ML-r²SCAN+rVV10 with HSE06 band edges gives Te on Cd's site in MgCd3Te4 in I-42m (remark: further charges may be stable) an ε(0/+) − Ev of 0.56 eV.